ML-r2SCAN gives a dilute La impurity in aluminium (Al) a heat of solution from its element of 0.45 eV.